Surrogate-model predictions

monoclinic HfO2, Lu at a Hf site paired with a Co interstitial; surrogate HSE06; binding energy of the complex formed via Lu_Hf(-1) + Co_i(-1) → Lu_Hf–Co_i(-2) 0.02 eV